Calculated results with some random noise added

{"formula": "α-quartz SiO2", "sg": "P3221", "case": "Mg on Si's site next to interstitial Li", "xc": "approximate HSE", "pairing energy ((Mg_Si-Li_i)′ formed from Mg_Si′′ + Li_i^{•}, isolated defects minus complex) [eV]": 2.81}
{"formula": "Ge", "case": "S on a lattice site adjacent to Si on a lattice site", "xc": "approximate HSE", "(+1/0) level relative to the valence band maximum [eV]": 0.69}